Machine-learning estimates, not calculations

| Formula | Functional | Ideal work of separation [J/m^2] |
|---|---|---|
| cubic LuMg(111) on an oP10-CrB4(001) substrate | ML-r²SCAN+rVV10 | 3.79 |
| cubic calcium oxide (100) on a monoclinic bismuth dioxide (11-1) substrate | ML-r²SCAN+rVV10 | 0.89 |